Estimates, from a fitted model

# ML-estimated Debye temperature θ_D [kelvin]; ML-estimated mean atomic volume [Å³]; ML-estimated bulk modulus [GPa]; ML-estimated nanoindentation hardness [GPa]
GdN$_2$ | 408 12.6 150 10
Pd$_{0.1275}$Ni$_{0.7225}$V$_2$Se$_4$ | 260 18.1 80 3.7
YPdTe$_5$ (Cmcm, No. 63) | 168 29 42 2.1
Ba$_3$Nb$_2$ZnS$_9$ | 264 24 58 3.0
Re$_2$Sr$_{0.05}$Zr$_{0.95}$ (P6$_3$/mmc, No. 194) | 278 17.4 250 11
BaCo$_2$S$_3$ (Cmcm, No. 63) | 279 21 50 2.8
PtGa2Te | 223 21 90 2.7
LaSn$_2$Ir$_3$ | 287 19.8 160 7.3